These calculated values have been blurred a little, so none is exact.

In approximate hybrid DFT (HSE06), the transition level below conduction band (-1/-2) associated with a V_Al center in AlAs (aluminium arsenide) (remark: v_Al can rearrange into a lower defect) is 0.91 eV.
The approximate hybrid DFT (HSE06) data give the transition level below conduction band (+1/0) for a Si_Hf center in orthorhombic HfO₂ (hafnium dioxide) (Pca2₁) as about 5.3 eV.
If approximate hybrid DFT (HSE06) is used for the Ta_Hf-Al_Hf complex in orthorhombic HfO₂ (hafnium dioxide) (Pca2₁) (remark: some electrons of Al_Hf–Ta_Hf(-6) may be the host's own; Al_Hf–Ta_Hf(-6) may not be converged; some electrons of Al_Hf–Ta_Hf(-8) may be the host's own; Al_Hf–Ta_Hf(-8) may not be converged), the resulting transition level below conduction band (-6/-8) is 0.65 eV.
For the transition level below conduction band (+2/+1) for the Ti_Al-Ge_Al complex in corundum (aluminium oxide), the approximate hybrid DFT (HSE06) value is 4.2 eV.
The entry for the C_O-C_O complex in α-aluminium oxide (R3̄c) (remark: C_O–C_O(+6) may not be converged; C_O–C_O(+4) may not be converged; the host may rearrange around C_O–C_O(+4); a level of C_O–C_O may be missing) records the approximate hybrid DFT (HSE06) transition level below conduction band (+6/+4) as 7.58 eV.
The approximate hybrid DFT (HSE06) prediction for the transition level below conduction band (0/-3) of a V_In center in bixbyite indium sesquioxide (Ia3̄) is 0.2 eV.
Method: approximate hybrid DFT (HSE06); property: transition level below conduction band (+1/0); structure: Al on Hf's site next to In on Hf's site in monoclinic HfO2 (P21/c) (remark: the host may rearrange around Al_Hf–In_Hf(+1); a lower state of Al_Hf–In_Hf(+1) may be missing; the host may rearrange around Al_Hf–In_Hf(0)); value: 5.31 eV.
Using approximate hybrid DFT (HSE06), we find that the transition level below conduction band (0/-1) for the Li_Ga-In_Ga complex in beta-gallia (C2/m) is 2.58 eV.
Within the approximate hybrid DFT (HSE06) approximation, the transition level below conduction band (+1/0) for the N_O-F_O complex in orthorhombic Si₂N₂O (disilicon dinitride oxide) (Cmc2₁) takes the value 4.8 eV.
For reference, the approximate hybrid DFT (HSE06) transition level below conduction band (+2/+1) for Sn on Si's site next to interstitial Cu in α-quartz SiO2 (P3221) is 5.9 eV.
[approximate hybrid DFT (HSE06)] The transition level below conduction band (+1/0) for the In_Ga-Ga_As complex in GaAs (gallium(III) arsenide) is 1.3 eV.
Approximate hybrid DFT (HSE06) predicts the transition level below conduction band (+1/0) for the N_O-Al_Zn complex in monoclinic InGaZnO₄ (indium gallium zinc oxide) (P2/m, ordered alloy phase) to be 1.62 eV.
What does approximate hybrid DFT (HSE06) give for the transition level below conduction band (+3/+2) of the Zr_Al-C_O complex in alpha-aluminium oxide? 5.3 eV.
For the transition level below conduction band (+1/0) of the C_Ga-Al_Ga complex in GaN (gallium(III) nitride) (remark: at or just beyond a band edge in HSE06), approximate hybrid DFT (HSE06) yields about -0.4 eV.
The table lists the approximate hybrid DFT (HSE06) transition level below conduction band (-2/-3) for the Si_As-Cu_Ga complex in GaAs (gallium(III) arsenide) (remark: Cu_Ga–Si_As can rearrange into a lower defect) as about -0.33 eV.
Approximate hybrid DFT (HSE06) predicts the transition level below conduction band (+1/0) for Zn on Al's site next to a vacancy of Al in wurtzite AlN (P63mc) (remark: Zn_Al–v_Al(+1) can rearrange into a lower defect; Zn_Al–v_Al can rearrange into a lower defect) to be 5.23 eV.
The approximate hybrid DFT (HSE06) number for the transition level below conduction band (+2/0) of the Sn_Ga-C_Ga complex in GaN (gallium(III) nitride) is about 0.54 eV.
